Values estimated by a neural network for real and hypothetical materials (not first-principles results)

* Rh9Nb2Ti (P4/mmm, #123): ML-r²SCAN estimated band gap with spin-orbit coupling 0.00 eV
* BiPd2Ca6 (P63/mmc, #194): ML-r²SCAN estimated band gap with spin-orbit coupling 0.00 eV
* SrO2 (Cmce, #64): ML-HSE06 estimated band gap with spin-orbit coupling 4.88 eV
* VTeO4 (C2/m, #12): ML-r²SCAN estimated band gap with spin-orbit coupling 1.12 eV
* AuHf3N (Pm-3m, #221): ML-r²SCAN estimated band gap with spin-orbit coupling 0.00 eV
* PbSn2Sr3O9 (C2/m, #12): ML-r2SCAN+U estimated band gap with spin-orbit coupling 1.47 eV
* TiSrLi3N3 (R-3, #148): ML-r²SCAN estimated band gap with spin-orbit coupling 2.90 eV
* Zn6HfSr2 (P6/mmm, #191): ML-r²SCAN estimated band gap with spin-orbit coupling 0.00 eV
* C18H16N2PtS2 (Cc): ML-HSE06 estimated band gap with spin-orbit coupling 2.61 eV
* In4Pt3RhLa2 (P-4m2, #115): ML-r²SCAN estimated band gap with spin-orbit coupling 0.00 eV
* ZnSrC2O6 (R-3, #148): ML-GW (G₀W₀@r2SCAN) estimated band gap with spin-orbit coupling 7.44 eV
* Ga2Cu2Co2FeMg (P-4m2, #115): ML-r²SCAN estimated band gap with spin-orbit coupling 0.00 eV